Machine-learning estimates (not calculations):

Calculations on RbYHP3O10 (space group #2) with ML-DFT-r2SCAN yield a second-order elastic constant C12 of 22 GPa.